Estimated by a model fitted to DFT

Task: estimate the ML-HSE06 result for F at an interstitial site in the first coordination shell of substitutional I on the O site in monoclinic HfO2.
Answer: binding energy evaluated at mid-gap 0.93 eV